These calculated values have been blurred a little, so none is exact

Formula & Symmetry & System & Functional & Pairing energy (Sc$_{Hf}^{1-}$ + V$_{O}^{1-}$ -> (Sc$_{Hf}$-V$_{O}$)$^{2-}$, positive if bound) [eV] \\
\hline
monoclinic HfO2 & P21/c & Sc on Hf's site next to a vacancy of O & approximate HSE & -0.24 \\